These calculated values have been blurred a little, so none is exact

Task: estimate the approximate HSE06 result for a nearest-neighbor pair of a Ta_Hf substitution and a C_O substitution in m-HfO2.
Answer: +4/+3 level below the conduction band minimum 3.39 eV

Q: What does approximate HSE06 give for the +5 state of the interstitial Mo atom in rutile GeO2 (unpaired electrons: 1) (remark: r2SCAN's barrier changed by +0.49 eV from the smaller supercell to the larger, so it may not be converged in the cell's size)?
A: The migration barrier (along [0 1 0]) is 2.25 eV.

Task: estimate the approximate HSE06 result for a H interstitial beside substitutional C on the P sublattice in zinc-blende InP.
Answer: binding energy in the neutral charge state 2.49 eV

Task: estimate the approximate HSE06 result for the nearest-neighbour pair of substitutional C on the Ge site and N on the Ge sublattice in α-Ge.
Answer: charge transition level (-1/-2) below the conduction band minimum -0.37 eV

Q: What does approximate HSE06 give for a Ga_Si substitution paired with a C interstitial in diamond cubic Si (space group Fd-3m)?
A: The ε(0/-1) referenced to the valence band edge is 1.17 eV.

Task: estimate the approximate HSE06 result for a C_N substitution paired with a Cd atom occupying a Ga site in wurtzite GaN (space group P63mc) (remark: C_N–Cd_Ga(+4) may not be converged).
Answer: +4/+2 ionization level above the VBM 0.65 eV

Task: estimate the approximate HSE06 result for S migration by the vacancy mechanism in HfSiO4 (space group I41/amd) (zircon-type, on O's site, paired with a vacancy of O, charge 0) (remark: At the highest saddle the closed shell isn't the lowest electronic state).
Answer: migration barrier (in all three dimensions) 4.63 eV

Q: What does approximate HSE06 give for the Te_Sb-V_Sb pair in zinc-blende GaSb (remark: Te_Sb–v_Sb(0) can rearrange into a lower defect; the host may rearrange around Te_Sb–v_Sb(0); Te_Sb–v_Sb can rearrange into a lower defect; v_Sb can rearrange into a lower defect)?
A: The binding energy with pair and constituents neutral is 1.67 eV.

Q: What does approximate HSE06 give for magnesium substituting for zinc beside substitutional silver on the zinc sublattice in wurtzite ZnO (space group P63mc)?
A: The transition level above valence band (+1/0) is 0.62 eV.

Q: What does approximate HSE06 give for the Ti_Hf-Y_Hf pair in Hf0.5Zr0.5O2 in hafnia's polar orthorhombic form, with Hf and Zr in alternate (001) planes?
A: The binding energy (positive if they attract) (Ti_Hf(-1) + Y_Hf(-1) → Ti_Hf–Y_Hf(-2)) is -0.25 eV.

Task: estimate the approximate HSE06 result for C substituting for N as a nearest neighbour of the B-on-N substitution in bulk hexagonal BN (remark: B_N(+1) may not be converged).
Answer: association energy for B_N(+1) + C_N(0) → B_N–C_N(+1) 1.99 eV

Task: estimate the approximate HSE06 result for La on Zr's site next to N on O's site in zircon, ZrSiO4.
Answer: charge-conserving binding energy for La_Zr(-1) + N_O(+2) → La_Zr–N_O(+1) 0.17 eV

Task: estimate the approximate HSE06 result for the La_Al-Zn_Al pair in α-Al2O3.
Answer: pair binding energy at total charge 0 0.67 eV

Q: What does approximate r2SCAN give for migration of interstitial La in ZnSe (space group F-43m) (zinc-blende, charge +3)?
A: The kinetic barrier to long-range diffusion (in all three dimensions) is 0.65 eV.

Task: estimate the approximate HSE06 result for the 1NN complex of interstitial H with the Ti-on-Si substitution in β-Si3N4 (space group P63/m).
Answer: ε(+1/0) above the valence band maximum 2.69 eV

Q: What does approximate HSE06 give for Mg substituting for C paired with a missing C atom in diamond?
A: The binding energy of the neutral pair is 8.45 eV.

Q: What does approximate HSE06 give for mobile interstitial Li [+1] in InGaAs2 (ordered zinc-blende)?
A: The migration energy (within the (0 0 1) plane) is 0.68 eV.

Q: What does approximate HSE06 give for the O monovacancy next to a single Mg atom replacing Si in α-quartz SiO2 (space group P3221) (remark: the host may rearrange around Mg_Si–v_O(+2); a lower state of Mg_Si–v_O(+2) may be missing; Mg_Si–v_O(+2) may not be converged)?
A: The position of the +2/+1 level above the VBM is 0.93 eV.

Task: estimate the approximate HSE06 result for the V_Be defect immediately neighbouring Li occupying one Be site in wurtzite BeO (remark: Li_Be–v_Be can rearrange into a lower defect).
Answer: binding energy of the pair in charge state 0 0.83 eV

Q: What does approximate r2SCAN give for the -4 state of Zn_Al with a neighbouring V_Al in AlAs (space group F-43m) (zinc-blende) (remark: The guest and the vacancy have formal charges of one sign, so they may repel, and be kept together only by the definition)?
A: The migration barrier (in all three dimensions) is 1.85 eV.

Q: What does approximate HSE06 give for Ca on Ga's site next to a vacancy of O in β-Ga2O3?
A: The (+1/-1) level measured from the valence band maximum is 2.89 eV.

Q: What does approximate HSE06 give for a single B atom replacing Al in the first coordination shell of substitutional Sc on the Al site in wurtzite AlN?
A: The binding energy (positive if they attract) (Fermi level at the valence band's top) is 0.62 eV.

Task: estimate the approximate HSE06 result for Al on Sn's site next to Ga on Sn's site in rutile SnO2 (remark: the host may rearrange around Al_Sn–Ga_Sn(+1); a lower state of Al_Sn–Ga_Sn(+1) may be missing).
Answer: binding energy (positive if they attract) (Al_Sn(0) + Ga_Sn(+1) → Al_Sn–Ga_Sn(+1)) 1.12 eV

Task: estimate the approximate HSE06 result for the As_Te–V_Te complex in charge state +1 in zinc-blende CdTe.
Answer: long-range migration barrier (in all three dimensions) 1.96 eV

Q: What does approximate HSE06 give for a single H interstitial as a nearest neighbour of substitutional N on the C site in 3C-SiC?
A: The position of the +2/0 level above the VBM is 1.09 eV.

Task: estimate the approximate HSE06 result for the F_O-F_i pair in monoclinic ZrO2 (remark: F_O–F_i can rearrange into a lower defect; the host may rearrange around F_i(0); F_i can rearrange into a lower defect).
Answer: neutral complex dissociation energy 4.31 eV

Q: What does approximate HSE06 give for diffusing Fe interstitials [+3] in crystalline InGaZnO4, with Ga and Zn ordered in rows (unpaired electrons: 5)?
A: The diffusion barrier (along [0 1 0]) is 0.87 eV.

Task: estimate the approximate HSE06 result for the Si_In-W_In pair in bixbyite In2O3 (space group Ia-3).
Answer: binding energy for all-neutral constituents -0.25 eV

Q: What does approximate HSE06 give for Hf on Al's site next to a vacancy of La in rhombohedral LaAlO3 (remark: the host may rearrange around Hf_Al–v_La(+2); a lower state of Hf_Al–v_La(+2) may be missing; the host may rearrange around Hf_Al–v_La(0))?
A: The ε(+2/0) referenced to the valence band edge is 0.73 eV.

Q: What does approximate r2SCAN give for Fe atom at an interstitial site [+1] in GaAs (space group F-43m) (zinc-blende, unpaired electrons: 3) (remark: The search reached its limit of time before it had tried every likely hop, so a lower path is likelier than usual)?
A: The migration energy (in all three dimensions) is 0.64 eV.

Task: estimate the approximate HSE06 result for the F_O substitutional defect and the F-on-O substitution on neighbouring sites in sinoite (Si2N2O).
Answer: binding energy with the Fermi level at the conduction band's bottom -0.6 eV

Q: What does approximate r2SCAN give for Ag on interstitial sites in charge state +1 in WSe2 (space group P63/mmc) (bulk 2H)?
A: The long-range migration barrier (within the (0 0 1) plane) is 0.41 eV.